Estimates, from a fitted model

Columns: ML-estimated thermal expansion coefficient [×10⁻⁶ K⁻¹]; ML-estimated thermal conductivity κ [W/(m K)]; ML-estimated modulus of rigidity [gigapascals]; ML-estimated fusion temperature [kelvin]; ML-estimated Debye temperature θ_D [K]
NaSeBr5 = 37.9, 0.55, 6.0, 490, 130
RbMg13 = 24.8, 40.2, 18.4, 830, 350
PtCu2Zr = 11.9, 17.6, 56, 1500, 270
Mn0.68Fe0.32 = 15.6, 12.2, 80, 1500, 440
Na0.99Fe0.7Ni0.3O2 = 11.6, 4.82, 60, 1400, 520
Pb0.78Cd0.22Te = 20.6, 0.90, 21.3, 1100, 170
N0.96Cu0.04 = 26.9, 2.27, 3.55, 180, 160
MnB6 (Pm-3m) = 6.8, 30.1, 220, 2100, 1100